These calculated values have been blurred a little, so none is exact

1. monoclinic HfO2 in #14, lanthanum incorporated on the hafnium sublattice complexed with tungsten incorporated on the hafnium sublattice: approximate HSE06 binding energy (positive if they attract) (La_Hf(0) + W_Hf(+2) → La_Hf–W_Hf(+2)) 0.19 eV